Estimated by a model fitted to DFT

Within ML-predicted DFT-HSE06, a nearest-neighbor Sc_Sn–C_O pair in cassiterite (O2Sn) is found to have a binding energy (positive if they attract) (C_O(+4) + Sc_Sn(-1) → C_O–Sc_Sn(+3)) of 2.36 eV.
A nearest-neighbor Sn_Ga–S_O pair in monoclinic GaInO4Zn (P2/m, No. 10) (alloy with ordered site occupancy) was studied in ML-predicted DFT-HSE06, where its binding energy (positive if they attract) (Fermi level at the conduction band's bottom) equals -0.01 eV.
Ge on Ga's site next to interstitial F in β-Ga2O3 (C2/m) was studied in surrogate DFT-HSE06, where its binding energy (positive if they attract) (Fermi level at mid-gap) equals 0.49 eV.
Within ML-DFT-HSE06, a nearest-neighbor F_i–Bi_C pair in diamond (C) is found to have a binding energy (positive if they attract) (Fermi level at mid-gap) of 1.82 eV.
A nearest-neighbor Co_i–Pd_Si pair in c-Si was studied in estimated DFT-HSE06, where its binding energy (positive if they attract) (Pd_Si(-1) + Co_i(0) → Pd_Si–Co_i(-1)) equals 1.17 eV.
A nearest-neighbor V_Hf–B_Hf pair in baddeleyite-type HfO2 was studied in surrogate DFT-HSE06, where its binding energy (positive if they attract) (between neutral defects) equals 1.34 eV.
A nearest-neighbor Y_Zr–Ba_Zr pair in monoclinic O2Zr (P2_1/c, No. 14) was studied in ML-DFT-HSE06, where its binding energy (positive if they attract) (Fermi level at the conduction band's bottom) equals -0.25 eV.
Within ML-estimated DFT-HSE06, a nearest-neighbor N_i–Cu_i pair in 4H-CSi is found to have a binding energy (positive if they attract) (Fermi level at mid-gap) of 1.31 eV.
Within ML-estimated DFT-HSE06, a nearest-neighbor H_i–Cr_i pair in hexagonal GaN is found to have a binding energy (positive if they attract) (Fermi level at the valence band's top) of -1.16 eV.
Within ML-predicted DFT-HSE06, a nearest-neighbor Ta_In–Be_In pair in bixbyite In2O3 is found to have a binding energy (positive if they attract) (between neutral defects) of 2.48 eV.
A nearest-neighbor Cd_Si–B_Si pair in zinc-blende GeSi (F-43m, No. 216) (alloy with ordered site occupancy) was studied in ML-DFT-HSE06, where its binding energy (positive if they attract) (B_Si(-1) + Cd_Si(-2) → B_Si–Cd_Si(-3)) equals -0.45 eV.
Within estimated DFT-HSE06, S on As's site next to interstitial F in zinc-blende GaAs (F-43m) is found to have a binding energy (positive if they attract) (S_As(+1) + F_i(-1) → S_As–F_i(0)) of 0.54 eV.
A nearest-neighbor H_i–C_Sr pair in antiferrodistortive O3SrTi was studied in surrogate DFT-HSE06, where its binding energy (positive if they attract) (C_Sr(+2) + H_i(+1) → C_Sr–H_i(+3)) equals 0.99 eV.
Within ML-estimated DFT-HSE06, a nearest-neighbor Ti_Mg–Ca_Mg pair in rock-salt MgO is found to have a binding energy (positive if they attract) (Fermi level at the valence band's top) of -0.01 eV.
A nearest-neighbor Ca_Mo–Be_Mo pair in molybdenite (MoS2) (P6_3/mmc, No. 194) was studied in surrogate DFT-HSE06, where its binding energy (positive if they attract) (between neutral defects) equals 1.77 eV.
A nearest-neighbor Ti_Cu–Fe_Cu pair in cuprite (Cu2O) was studied in ML-predicted DFT-HSE06, where its binding energy (positive if they attract) (Fe_Cu(+1) + Ti_Cu(+1) → Fe_Cu–Ti_Cu(+2)) equals -0.36 eV.
Within ML-DFT-HSE06, a nearest-neighbor Nb_Ti–Li_Ti pair in rutile O2Ti (P4_2/mnm, No. 136) is found to have a binding energy (positive if they attract) (Li_Ti(-1) + Nb_Ti(+1) + h⁺ → Li_Ti–Nb_Ti(+1)) of 0.25 eV.
Within ML-estimated DFT-HSE06, a nearest-neighbor Zn_Y–N_O pair in cubic O3Y2 (Ia-3, No. 206) is found to have a binding energy (positive if they attract) (N_O(+2) + Zn_Y(-1) → N_O–Zn_Y(+1)) of 2.01 eV.
Cl on Se's site next to Hf on Zn's site in zinc-blende ZnSe (F-43m) was studied in surrogate DFT-HSE06, where its binding energy (positive if they attract) (Fermi level at the conduction band's bottom) equals 0.42 eV.
A nearest-neighbor In_Al–Hf_Al pair in alpha-Al2O3 was studied in ML-estimated DFT-HSE06, where its binding energy (positive if they attract) (Hf_Al(-1) + In_Al(0) → Hf_Al–In_Al(-1)) equals 1.48 eV.
Within estimated DFT-HSE06, a nearest-neighbor Cu_i–Ga_Sc pair in C-type O3Sc2 is found to have a binding energy (positive if they attract) (Fermi level at mid-gap) of 0.43 eV.
Within estimated DFT-HSE06, a nearest-neighbor F_N–Cl_O pair in sinoite (N2OSi2) is found to have a binding energy (positive if they attract) (between neutral defects) of 1.16 eV.
A nearest-neighbor H_i–W_Zn pair in cubic TeZn (F-43m, No. 216) was studied in ML-estimated DFT-HSE06, where its binding energy (positive if they attract) (W_Zn(0) + H_i(-1) → W_Zn–H_i(-1)) equals 0.46 eV.
N on Se's site next to interstitial Li in 2H-WSe2 (P63/mmc) was studied in estimated DFT-HSE06, where its binding energy (positive if they attract) (Fermi level at the valence band's top) equals 0.35 eV.
Within ML-predicted DFT-HSE06, a nearest-neighbor N_i–Mn_i pair in zircon-type O4SiZr is found to have a binding energy (positive if they attract) (Fermi level at mid-gap) of 2.19 eV.
A nearest-neighbor I_O–B_Si pair in α-quartz O2Si (P3_221, No. 154) was studied in surrogate DFT-HSE06, where its binding energy (positive if they attract) (B_Si(0) + I_O(+2) → B_Si–I_O(+2)) equals 3.22 eV.
A nearest-neighbor Co_i–O_Ge pair in quartz-type GeO2 was studied in estimated DFT-HSE06, where its binding energy (positive if they attract) (between neutral defects) equals 4.62 eV.
Ga on B's site next to interstitial Fe in BN (F-43m) was studied in estimated DFT-HSE06, where its binding energy (positive if they attract) (Ga_B(0) + Fe_i(+1) → Ga_B–Fe_i(+1)) equals 0.18 eV.
Within ML-DFT-HSE06, a nearest-neighbor Fe_i–In_Zr pair in monoclinic HfO4Zr (Pc, No. 7) (alloy with ordered site occupancy) is found to have a binding energy (positive if they attract) (In_Zr(-1) + Fe_i(-2) → In_Zr–Fe_i(-3)) of 0.16 eV.
Within surrogate DFT-HSE06, a nearest-neighbor Te_F–Ga_Ca pair in fluorite CaF2 is found to have a binding energy (positive if they attract) (Ga_Ca(+1) + Te_F(+3) → Ga_Ca–Te_F(+4)) of 0.44 eV.
Within ML-DFT-HSE06, a nearest-neighbor Mo_Zn–C_Zn pair in B4 OZn is found to have a binding energy (positive if they attract) (C_Zn(+2) + Mo_Zn(+2) → C_Zn–Mo_Zn(+4)) of -1.08 eV.
A nearest-neighbor Ga_Al–Ag_Al pair in wurtzite AlN (P6_3mc, No. 186) was studied in ML-estimated DFT-HSE06, where its binding energy (positive if they attract) (Ag_Al(+1) + Ga_Al(0) → Ag_Al–Ga_Al(+1)) equals 0.03 eV.